Estimates from a network trained on simulations:

kesterite-type copper zinc tin sulphide, Al_Zn center, in the growth that favours it most by ML-r2SCAN with HSE06 band edges (remark: further charges may be stable) => formation energy ΔE_f with the Fermi level at the center of the bandgap 0.35 eV
Co2Ge3S3 (R-3), As on S's site, in the growth that favours it most by ML-r2SCAN with HSE06 band edges (remark: further charges may be stable) => formation energy ΔE_f with the Fermi level at the center of the bandgap -0.12 eV
BaSb2O6 (P-31m), W on Sb's site, in the growth that favours it most by ML-r2SCAN with HSE06 band edges (remark: further charges may be stable) => formation energy ΔE_f with the Fermi level at the center of the bandgap 0.53 eV
ScGa₇N₈ (Cm, no. 8), Auᵢ center by an ML model of the study of a defect (r2SCAN, against HSE06's band edges) (remark: further charges may be stable) => formation energy of the defect with the Fermi level at mid-gap, under growth conditions that favour it 5.93 eV